Estimated by a model fitted to DFT

[ML-predicted r2SCAN+rVV10] P63/mmc Co(0001) on P-3m1 BaMg2As2(10-11) (remark: this method failed a lab check: work of separation): work per unit area to separate the interface into two free surfaces = 1.34 J/m²
[ML-predicted r2SCAN+rVV10] Pm-3m Ni3Si(100) on Pa-3 SrN2O6(100) (remark: this method failed a lab check: work of separation): work per unit area to separate the interface into two free surfaces = 0.78 J/m²